# Output of a DFT surrogate for materials that may not exist (not calculations)

Mg2AsN3 (Cmc21) / ML-GW (G0W0@r²SCAN) / predicted minimum direct band gap with spin-orbit coupling: 4.8 eV
Zr3TeS8 (R-3m) / ML-HSE06 / predicted minimum direct band gap with spin-orbit coupling: 1.6 eV
rhombohedral HgK4As2 (R-3m, rhombohedral) / ML-HSE06 / predicted minimum direct band gap with spin-orbit coupling: 1.3 eV
monoclinic SnCu2Te2 (C2/c, monoclinic) / ML-r²SCAN+rVV10 / predicted minimum direct band gap with spin-orbit coupling: 0.3 eV